These calculated values have been blurred a little, so none is exact

approximate HSE06 gives Sc on Ga's site next to interstitial Li in wurtzite GaN a binding energy (positive if they attract) (between neutral defects) of -0.01 eV.
approximate HSE06 gives a complex of nitrogen substituting for tellurium and a vacancy on the zinc site in ZnTe [F-43m] (remark: N_Te–v_Zn can rearrange into a lower defect) a transition level above valence band (0/-1) of 1.09 eV.
approximate HSE06 predicts that interstitial He atoms [0] in Y2O3 (bixbyite) has a rate-limiting migration barrier (in all three dimensions) of 0.3 eV.
approximate HSE06 gives a single Ca atom replacing Hf directly beside the F_O substitutional defect in monoclinic HfO2 [P21/c] (remark: at or just beyond a band edge in HSE06) a location of ε(-1/-2) above the valence band edge of 6.14 eV.